Surrogate-model predictions for materials that may not exist:

ML-DFT-r2SCAN run on ZrCs₃F₇ [P4₁32] finished: predicted bandgap = 7.0 eV